Surrogate-model predictions

{"formula": "orthorhombic ScAlN2(100) [wurtzite (11-20)]/cubic Mg2GeO4(111)", "xc": "ML-estimated r²SCAN+rVV10", "ideal work of separation (W_sep) [J/m2]": 2.55}